Compound  Space group  Functional  Hole effective mass [m_0]
Al2RbKH8  R-3m  ML-DFT-r2SCAN  2.4
ZnHfF6  P-31c  ML-r²SCAN+rVV10  4